Surrogate-model predictions

{"formula": "beta-gallium oxide", "case": "tantalum–magnesium complex (Ta_{Ga}–Mg_{Ga})", "xc": "ML-predicted HSE06", "pairing energy for Fermi energy at mid-gap (positive = bound) [eV]": 0.98}
{"formula": "silicon-I", "case": "zinc–antimony complex (Zn_{Si}–Sb_{Si})", "xc": "ML-predicted HSE06", "pairing energy for neutral defects (positive = bound) [eV]": 1.69}